Machine-learning estimates, not calculations

surrogate HSE06 run on α-quartz germanium dioxide (space group P3_121), Si–Cl defect pair (Si_{Ge}–Cl_{i}) finished: complex binding energy for (Si_{Ge}-Cl_{i})^{-} formed from Si_{Ge}^{0} + Cl_{i}^{-} (positive if bound) = 0.28 eV
ML-predicted HSE06 run on α-alumina (space group R-3c), Br–vacancy defect pair (Br_{O}–V_{O}) finished: complex binding energy for (Br_{O}-V_{O})^{+} formed from Br_{O}^{+} + V_{O}^{0} (positive if bound) = 0.7 eV
estimated r2SCAN run on NiSi2 (space group Fm-3m), C migration by the vacancy mechanism, fluorite-type, on Ni's site, paired with a vacancy of Ni finished: migration barrier = 2.63 eV
ML-HSE06 run on monoclinic hafnium oxide (space group P2_1/c), C–F defect pair (C_{i}–F_{i}) finished: complex binding energy for (C_{i}-F_{i})^{3+} formed from C_{i}^{4+} + F_{i}^{-} (positive if bound) = 1.56 eV